Throughout this document, values are a machine-learned model's estimates of what the named functional would produce, not calculations or measurements. Some random noise has been added.

Density functional theory with surrogate HSE06 puts the pair stabilization energy (energy saved by combining two neutral defects into a neutral complex) for a single Fe atom replacing Ge next to a single vanadium atom replacing Si in SiGe (F-43m) at 2.5 eV.
According to surrogate HSE06, the pair dissociation energy (energy needed to split the neutral pair into isolated neutral defects) for the nearest-neighbour pair of substitutional Cl and an interstitial N atom in Ge (Fd-3m) equals about 2.4 eV.
Question: For an extra Zr atom between lattice sites added to a vacancy whose nearest neighbours include four Bi in silicon (remark: all defects neutral), what is the stepwise interstitial binding energy in surrogate HSE06? Answer: 0.9 eV.
The binding energy (cost of moving the two defects far apart, all species neutral) for H occupying one Si site directly beside W at an interstitial site in SiGe, ordered as zinc blende (the real alloy is random), according to surrogate HSE06, is 2.0 eV.
Based on surrogate HSE06, the binding energy for an interstitial Ru atom paired with the Sn-on-Si substitution at nearest-neighbour distance in silicon (remark: all defects neutral) is estimated at 0.3 eV.
Q: What is the surrogate HSE06 pairwise binding energy for Ge occupying one Si site paired with In substituting for Si at nearest-neighbour distance in silicon (remark: all defects neutral)? A: about 0.5 eV.
Estimated pair dissociation energy (energy needed to split the neutral pair into isolated neutral defects) for a pair of adjacent defects in SiGe, ordered as zinc blende (the real alloy is random) comprising Cu at an interstitial site and Cd at a site normally held by Si (surrogate HSE06): 1.6 eV.
In surrogate HSE06, the trapping energy (energy released when the neutral cluster binds one more neutral interstitial) associated with the Mn interstitial held at the vacancy-dopant cluster In2V in silicon is about 2.1 eV.
